Output of a DFT surrogate for known or invented materials (not simulated directly):

Calculations on Ge/Si0.65625Ge0.34375 on Si0.875Ge0.125(001) with ML-HSE06 + spin-orbit coupling (remark: this method failed a lab check) yield an electron barrier from the first layer into the second of -0.27 eV.

With ML-HSE06 + spin-orbit coupling, we obtain for Al0.5Ga0.5As/Ge on GaAs(001) (remark: this method failed a lab check) an electron barrier from the first layer into the second of -0.30 eV.

With ML-HSE06 + spin-orbit coupling, we obtain for In0.1875Ga0.8125As0.5Sb0.5/Zn0.5Cd0.5Se on Zn0.125Cd0.875S(001) (remark: this method failed a lab check) an electron barrier from the first layer into the second of -0.24 eV.

With ML-HSE06 + spin-orbit coupling, we obtain for Sn/Sn0.09375Si0.90625 (substrate: Si0.375Ge0.625(001)) (remark: this method failed a lab check) an electron barrier from the first layer into the second of -0.37 eV.

Calculations on GaP0.0625As0.9375/GaAs (substrate: Al0.25Ga0.75P(001)) with ML-HSE06 + spin-orbit coupling (remark: this method failed a lab check) yield an electron barrier from the first layer into the second of -0.03 eV.

Calculations on InP/In0.5625Al0.4375As0.9375P0.0625 (substrate: InP(110)) with ML-HSE06 + spin-orbit coupling (remark: this method failed a lab check) yield an electron barrier from the first layer into the second of 0.17 eV.

Calculations on In0.3125Al0.5625Ga0.125Sb/Zn0.875Cd0.125S0.125Te0.875 on GaSb(001) with ML-HSE06 + spin-orbit coupling (remark: this method failed a lab check) yield an electron barrier from the first layer into the second of -0.13 eV.

With ML-HSE06 + spin-orbit coupling, we obtain for Si0.65625Ge0.21875Sn0.125/Ge0.03125Si0.96875 (substrate: Ge(001)) (remark: this method failed a lab check) an electron barrier from the first layer into the second of -0.43 eV.

With ML-HSE06 + spin-orbit coupling, we obtain for Ga0.1875In0.8125P/GaAs (substrate: GaAs(110)) (remark: this method failed a lab check) an electron barrier from the first layer into the second of 0.03 eV.

With ML-HSE06 + spin-orbit coupling, we obtain for In0.5Ga0.5As0.8125P0.1875/GaSb (substrate: InP(110)) (remark: this method failed a lab check) an electron barrier from the first layer into the second of 0.66 eV.

Calculations on In0.375Al0.375Ga0.25As/Al0.6875In0.3125P (substrate: InP(001)) with ML-HSE06 + spin-orbit coupling (remark: this method failed a lab check) yield an electron barrier from the first layer into the second of 0.11 eV.

With ML-HSE06 + spin-orbit coupling, we obtain for Al0.0625Ga0.9375As0.5625Sb0.4375/InP0.375As0.625 (substrate: AlAs0.375Sb0.625(001)) (remark: this method failed a lab check) an electron barrier from the first layer into the second of -0.37 eV.

With ML-HSE06 + spin-orbit coupling, we obtain for In0.5Al0.3125Ga0.1875As/In0.5625Al0.25Ga0.1875P on InP(001) (remark: this method failed a lab check) an electron barrier from the first layer into the second of 0.36 eV.

With ML-HSE06 + spin-orbit coupling, we obtain for Ga0.625Al0.375Sb/InAs (substrate: In0.6875Al0.3125As(001)) (remark: this method failed a lab check) an electron barrier from the first layer into the second of -1.19 eV.

With ML-HSE06 + spin-orbit coupling, we obtain for Al0.3125In0.6875P/In0.25Al0.5625Ga0.1875As0.875Sb0.125 (substrate: Ge(110)) (remark: this method failed a lab check) an electron barrier from the first layer into the second of -0.08 eV.

Calculations on In0.5625Al0.25Ga0.1875As/GaSb0.5As0.5 (substrate: InP(001)) with ML-HSE06 + spin-orbit coupling (remark: this method failed a lab check) yield an electron barrier from the first layer into the second of 0.26 eV.

Calculations on CdTe0.75S0.25/ZnSe0.5625S0.4375 (substrate: Hg0.125Mg0.875S(001)) with ML-HSE06 + spin-orbit coupling (remark: this method failed a lab check) yield an electron barrier from the first layer into the second of 0.54 eV.

With ML-HSE06 + spin-orbit coupling, we obtain for In0.3125Ga0.6875As0.5Sb0.5/In0.25Al0.6875Ga0.0625P0.3125Sb0.6875 (substrate: GaSb(001)) (remark: this method failed a lab check) an electron barrier from the first layer into the second of 0.80 eV.

Calculations on Ga0.8125Al0.1875Sb/In0.625Al0.25Ga0.125Sb (substrate: Al0.375Ga0.625Sb(110)) with ML-HSE06 + spin-orbit coupling (remark: this method failed a lab check) yield an electron barrier from the first layer into the second of 0.03 eV.

With ML-HSE06 + spin-orbit coupling, we obtain for In0.75Ga0.25As0.1875P0.8125/Al0.8125In0.1875As (substrate: GaAs0.9375Sb0.0625(001)) (remark: this method failed a lab check) an electron barrier from the first layer into the second of 0.40 eV.

With ML-HSE06 + spin-orbit coupling, we obtain for In0.3125Al0.6875As/Al0.0625Ga0.9375As on InP(001) (remark: this method failed a lab check) an electron barrier from the first layer into the second of -0.51 eV.

With ML-HSE06 + spin-orbit coupling, we obtain for Ge0.1875Si0.8125/Ge0.8125Si0.1875 (substrate: InP(001)) (remark: this method failed a lab check) an electron barrier from the first layer into the second of 0.40 eV.

Calculations on Al0.4375In0.5625As/In0.9375Al0.0625As0.4375P0.5625 (substrate: InP(001)) with ML-HSE06 + spin-orbit coupling (remark: this method failed a lab check) yield an electron barrier from the first layer into the second of -0.26 eV.

Calculations on GaSb0.75As0.25/GaSb (substrate: InP(001)) with ML-HSE06 + spin-orbit coupling (remark: this method failed a lab check) yield an electron barrier from the first layer into the second of 0.25 eV.

With ML-HSE06 + spin-orbit coupling, we obtain for In0.1875Ga0.8125As0.8125P0.1875/In0.5Al0.1875Ga0.3125As0.5625P0.4375 (substrate: InP(001)) (remark: this method failed a lab check) an electron barrier from the first layer into the second of 0.20 eV.

With ML-HSE06 + spin-orbit coupling, we obtain for Al0.125Ga0.875As0.75Sb0.25/In0.3125Al0.6875As0.5Sb0.5 on InAs(001) (remark: this method failed a lab check) an electron barrier from the first layer into the second of 0.72 eV.

With ML-HSE06 + spin-orbit coupling, we obtain for In0.4375Ga0.5625As0.9375Sb0.0625/In0.25Al0.5625Ga0.1875As on GaAs(001) (remark: this method failed a lab check) an electron barrier from the first layer into the second of 0.64 eV.

With ML-HSE06 + spin-orbit coupling, we obtain for In0.5625Al0.25Ga0.1875As/In0.5Ga0.5As0.625Sb0.375 (substrate: In0.875Al0.125As(001)) (remark: this method failed a lab check) an electron barrier from the first layer into the second of -0.03 eV.

Calculations on Al0.5Ga0.5As0.9375Sb0.0625/In0.1875Ga0.8125As0.625P0.375 (substrate: GaAs(110)) with ML-HSE06 + spin-orbit coupling (remark: this method failed a lab check) yield an electron barrier from the first layer into the second of -0.30 eV.

With ML-HSE06 + spin-orbit coupling, we obtain for ZnSe/GaSb (substrate: InAs0.75P0.25(110)) (remark: this method failed a lab check) an electron barrier from the first layer into the second of 0.61 eV.

With ML-HSE06 + spin-orbit coupling, we obtain for Ga0.5625Al0.4375As/Ga0.8125Al0.1875As (substrate: GaAs(110)) (remark: this method failed a lab check) an electron barrier from the first layer into the second of -0.23 eV.

Calculations on GaSb0.9375As0.0625/AlP0.1875As0.8125 (substrate: AlAs(001)) with ML-HSE06 + spin-orbit coupling (remark: this method failed a lab check) yield an electron barrier from the first layer into the second of -0.17 eV.